Compound, Symmetry, Method, Remark, ω_max(Γ) [cm⁻¹]
CaFeF4, I4/mcm, ML-r2SCAN+U, without LO-TO splitting, 474
monoclinic Ca2Mn2As2O, C2/m, ML-r2SCAN, without LO-TO splitting, 495